Machine-learning estimates, not calculations

compound & theory & remark & result \\
\hline
Ba(110)–TiAl-terminated antiperovskite-structured Ti3AlN(111) interface & surrogate r²SCAN+rVV10 & this method has passed no lab check, and failed one on pairs that react & work of separation (WoS) 1.7 J/m² \\
antifluorite Ir2P(110)/orthorhombic Sb2S3(101) interface & surrogate r²SCAN+rVV10 & this method failed a lab check: work of separation & work of interfacial separation 1.4 J/m² \\
orthorhombic Co2Si(101)/B2 HoRh(100) interface & surrogate r²SCAN+rVV10 & - & work of interfacial separation 4.4 J/m² \\
cubic ScAl3(110)/orthorhombic SrHfO3(001) interface & surrogate r²SCAN+rVV10 & this method failed a lab check: work of separation & work of interfacial separation 2.1 J/m² \\
orthorhombic Hf3AlN(001)/cubic YZn(111) interface & surrogate r²SCAN+rVV10 & - & work of interfacial separation 2.7 J/m² \\
Ag(001)–CrB-structured YSi(111) interface & surrogate r²SCAN+rVV10 & this method has passed no lab check, and failed one on pairs that react & work of separation (WoS) 1.8 J/m² \\
hexagonal Pt2Si3(0001)/cubic SrTiO3(100) interface & surrogate r²SCAN+rVV10 & this method failed a lab check: work of separation & work of interfacial separation 1.4 J/m² \\
hexagonal Zr(0001)/tetragonal ZrH2(101) interface & surrogate r²SCAN+rVV10 & - & work of interfacial separation 2.7 J/m² \\
Ag(001)–Si-terminated 312 MAX-structured Ti3SiC2(0001) interface & surrogate r²SCAN+rVV10 & this method has passed no lab check, and failed one on pairs that react & work of separation (WoS) 2.3 J/m² \\
Sc(0001) on ZrO2(100) (polar orthorhombic hafnia structure) & surrogate r²SCAN+rVV10 & this method failed a lab check: a work of adhesion's change between two substrates & work of separation (WoS) 2.7 J/m² \\
tetragonal Sr4As2O(001)/rhombohedral KPrTe2(10-14) interface & surrogate r²SCAN+rVV10 & - & work of interfacial separation 0.8 J/m² \\
tetragonal InGaAs2(001) [zincblende (100)]/cubic Cu3TaSe4(100) interface & surrogate r²SCAN+rVV10 & - & work of interfacial separation 0.9 J/m² \\